Surrogate-model predictions

film of NbTe₂(201̄) on NaF(100) by estimated r2SCAN+rVV10 (remark: this method failed a lab check: work of separation) => work of separation 0.26 J m⁻²
film of TaB₂(101̄1) on Cd(101̄1) by estimated r2SCAN+rVV10 => work of separation 1.69 J m⁻²
film of RhTe(101̄0) on ZnSnAs₂(110) by estimated r2SCAN+rVV10 (remark: this method failed a lab check: work of separation) => work of separation 1.23 J m⁻²
P4/mmm Sr2Nb5O9(001) on R-3m KYS2(0001) by estimated r2SCAN+rVV10 (remark: this method failed a lab check: work of separation) => work of separation 0.4 J m⁻²
film of MoC(112̄0) on Ca₃Ti₂O₇(110) by estimated r2SCAN+rVV10 (remark: this method failed a lab check: work of separation) => work of separation 1.47 J m⁻²
film of CuSe₂(101) on Au(111) by estimated r2SCAN+rVV10 => work of separation 1 J m⁻²
film of monoclinic Al₂O₃(100) on Cu₃TaSe₄(100) by estimated r2SCAN+rVV10 => work of separation 0.53 J m⁻²
film of MoP(101̄0) on LaBr₃(112̄0) by estimated r2SCAN+rVV10 (remark: this method failed a lab check: work of separation) => work of separation 0.35 J m⁻²
Ni(001) on AlF3(01−12) (rhombohedral trifluoride structure) by estimated r2SCAN+rVV10 (remark: this method failed a lab check: a work of adhesion's change between two substrates) => work of separation 0.49 J m⁻²
film of Hf(101̄1) on Sb(0001) by estimated r2SCAN+rVV10 => work of separation 2.05 J m⁻²
film of SiC(111)A [F4̄3m] on RuAs₂(001) by estimated r2SCAN+rVV10 => work of separation 3.23 J m⁻²
film of cubic ZnS(111)A on Nd₂O₂S(0001) by estimated r2SCAN+rVV10 => work of separation 1.1 J m⁻²
Hf(0001) in contact with 4H-type SiC(112̄0) by estimated r2SCAN+rVV10 (remark: this method failed its lab check) => work of separation 4.31 J m⁻²
film of Pb(111) on α-W(111) by estimated r2SCAN+rVV10 => work of separation 2.71 J m⁻²
film of PdCoO₂(011̄2) on Cu₂CdSiTe₄(110) by estimated r2SCAN+rVV10 (remark: this method failed a lab check: work of separation) => work of separation 0.87 J m⁻²
film of PrB₆(111) on LaNi₂(111) by estimated r2SCAN+rVV10 => work of separation 2.26 J m⁻²
film of NbB(001) on ScAl₃C₃(0001) by estimated r2SCAN+rVV10 (remark: this method failed a lab check: work of separation) => work of separation 2.25 J m⁻²
film of Bi₂Te₃(0001) on RuTe₂(111) by estimated r2SCAN+rVV10 => work of separation 0.43 J m⁻²
Hf(0001) in contact with rutile-type TiO₂(101) by estimated r2SCAN+rVV10 (remark: this method failed a lab check: a work of adhesion's change between two substrates) => work of separation 3.04 J m⁻²
film of ScAl₃(110) on cubic HfO₂(110) by estimated r2SCAN+rVV10 (remark: this method failed a lab check: work of separation) => work of separation 1.73 J m⁻²
film of Cr₃C₂(001) on Ti₈C₅(011̄2) by estimated r2SCAN+rVV10 => work of separation 4 J m⁻²
film of W₂B(001) on SrRuO₃(010) by estimated r2SCAN+rVV10 => work of separation 6.03 J m⁻²
Rh(001) in contact with Ta₂B(101) by estimated r2SCAN+rVV10 (remark: this method has passed no lab check, and failed one on pairs that react) => work of separation 5.7 J m⁻²
film of SrHg(111) on TbAs(100) by estimated r2SCAN+rVV10 => work of separation 1.19 J m⁻²
film of TiAl(001) on Ho₂O₂Se(0001) by estimated r2SCAN+rVV10 (remark: this method failed a lab check: work of separation) => work of separation 2.32 J m⁻²
film of Sn(101) on Bi(011̄2) by estimated r2SCAN+rVV10 => work of separation 0.82 J m⁻²
Fm-3m TaC(100) on Fm-3m NdTe(100) by estimated r2SCAN+rVV10 => work of separation 1.31 J m⁻²
film of YNi₂(111) on PbS(100) by estimated r2SCAN+rVV10 (remark: this method failed a lab check: work of separation) => work of separation 2.31 J m⁻²
film of Sr₂NI(101̄1) on Sb₂S₃(101) by estimated r2SCAN+rVV10 => work of separation 0.52 J m⁻²
Cmcm TiSi2(021) on Fd-3m LiGa(111) by estimated r2SCAN+rVV10 => work of separation 1.48 J m⁻²
film of ZrB₂(101̄1) on Ni₃N(101̄1) by estimated r2SCAN+rVV10 => work of separation 4.19 J m⁻²
film of Hf₅Te₄(110) on WN(0001) by estimated r2SCAN+rVV10 => work of separation 3.14 J m⁻²